# Estimates from a network trained on simulations for real and hypothetical materials (not simulated directly)

We ran ML-r2SCAN+rVV10 with HSE06 band edges on 1L-BiOI in contact with TaC (100) (remark: this method failed a lab check) and found that its Schottky barrier to the conduction band is -0.61 eV.
We ran ML-r2SCAN+rVV10 with HSE06 band edges on 1L-BiOCl in contact with Pt (111) (remark: this method failed a lab check) and found that its Schottky barrier to the conduction band is 0.49 eV.